Estimated by a model fitted to DFT

* fcc Al(110) grown on orthorhombic BeSiN2(010): ML-estimated r²SCAN+rVV10 (remark: this method failed a lab check: work of separation) work of separation 1.87 J/m2
* hexagonal Sm(0001) grown on cubic Cs2GeF6(111): ML-estimated r²SCAN+rVV10 (remark: this method failed a lab check: work of separation) work of separation 0.35 J/m2
* AlB2-type YSi2(10-10) grown on cubic Cu3Au(110): ML-estimated r²SCAN+rVV10 work of separation 2.74 J/m2
* Fm-3m Cu(110) on I41md NbP(001): ML-estimated r²SCAN+rVV10 work of separation 3.71 J/m2
* tetragonal WSi2(101) grown on tetragonal SrGa4(101): ML-estimated r²SCAN+rVV10 work of separation 2.25 J/m2
* fcc Pd(100) grown on L12 VRh3(110): ML-estimated r²SCAN+rVV10 work of separation 4.94 J/m2
* cubic CoGa(110) grown on tetragonal Ta4N5(100): ML-estimated r²SCAN+rVV10 work of separation 2.37 J/m2
* tetragonal InGaSb2(100) [zincblende (110)] grown on monoclinic Cu2GeS3(010): ML-estimated r²SCAN+rVV10 work of separation 0.6 J/m2
* cubic Co2MnSi(110) grown on cubic V3Sb(110): ML-estimated r²SCAN+rVV10 work of separation 4.87 J/m2
* orthorhombic SrN6(001) grown on γ-Li3PO4(101): ML-estimated r²SCAN+rVV10 work of separation 0.77 J/m2
* fcc Cu(111) grown on hexagonal InGaO3(10-10): ML-estimated r²SCAN+rVV10 (remark: this method failed a lab check: work of separation) work of separation 1.22 J/m2
* tetragonal CoPt(001) grown on orthorhombic W2C(010): ML-estimated r²SCAN+rVV10 work of separation 5.11 J/m2
* cubic HfRu(111) grown on fcc Pd(100): ML-estimated r²SCAN+rVV10 work of separation 4.82 J/m2
* orthorhombic ZrPtGe(100) grown on bcc Mo(100): ML-estimated r²SCAN+rVV10 work of separation 4.02 J/m2
* α2-Ti3Al(0001) grown on cubic LaPd3(111): ML-estimated r²SCAN+rVV10 work of separation 3.38 J/m2
* bcc Nb(110) grown on rhombohedral SrZrN2(10-14): ML-estimated r²SCAN+rVV10 (remark: this method failed a lab check: work of separation) work of separation 1.8 J/m2
* antiperovskite K3OI(100) grown on cubic Sc4C3(100): ML-estimated r²SCAN+rVV10 work of separation 1.95 J/m2
* TaN(11-20) (P-6m2) grown on cubic V3Ge(111): ML-estimated r²SCAN+rVV10 work of separation 4.39 J/m2
* tetragonal VNi3(001) grown on monoclinic Ba3As14(010): ML-estimated r²SCAN+rVV10 (remark: this method failed a lab check: work of separation) work of separation 2.71 J/m2
* NiAs-type RhTe(10-10) grown on cubic MgTe2(110): ML-estimated r²SCAN+rVV10 (remark: this method failed a lab check: work of separation) work of separation 0.79 J/m2
* hexagonal Ti2AlC(0001) grown on monoclinic Te2O5(001): ML-estimated r²SCAN+rVV10 (remark: this method failed a lab check: work of separation) work of separation 4.07 J/m2
* orthorhombic Ag2SO4(011) grown on monoclinic TiS3(10-1): ML-estimated r²SCAN+rVV10 work of separation 0.63 J/m2
* L12 CuAu3(110) grown on α2-Ti3Al(0001): ML-estimated r²SCAN+rVV10 work of separation 3.66 J/m2
* cubic PbS(100) grown on rhombohedral KTbS2(0001): ML-estimated r²SCAN+rVV10 work of separation 0.25 J/m2
* tetragonal CdSnAs2(110) grown on cubic ScNiBi(110): ML-estimated r²SCAN+rVV10 work of separation 1.91 J/m2
* cubic LaSn3(100) grown on anti-Ruddlesden-Popper Ca4P2O(001): ML-estimated r²SCAN+rVV10 (remark: this method failed a lab check: work of separation) work of separation 0.95 J/m2
* Ia-3 Tm2O3(110) on Fm-3m HfO2(110): ML-estimated r²SCAN+rVV10 work of separation 3.12 J/m2
* Fm-3m Co2FeAl(110) on Pm-3n V3Sb(110): ML-estimated r²SCAN+rVV10 work of separation 5.02 J/m2
* CsCl-type TmTl(100) grown on orthorhombic PdGe(011): ML-estimated r²SCAN+rVV10 work of separation 3.06 J/m2
* chalcopyrite AgGaTe2(110) grown on rhombohedral Al4C3(0001): ML-estimated r²SCAN+rVV10 work of separation 0.34 J/m2
* rhombohedral B(10-11) grown on cubic SrO(100): ML-estimated r²SCAN+rVV10 work of separation 1.6 J/m2
* Cmce Ga(111) on Pnma PtSi(100): ML-estimated r²SCAN+rVV10 work of separation 2.29 J/m2